# Approximate values from a learned model for real and hypothetical materials (not calculations)

ML-r²SCAN run on CrVSiO₄F in P4̄ finished: speed of longitudinal sound waves = 7.25 km/s
ML-r²SCAN run on HfCo₃ in Pm3̄m finished: cohesive energy with SOC = 5.12 eV per atom
ML-r2SCAN+rVV10 run on TaNb₂Bi in P4/nmm finished: E = 67 GPa
ML-r²SCAN run on Ca₂Au₄Cu₃Sb in P4̄m2 finished: wavelength of the reflectance dip = 505 nm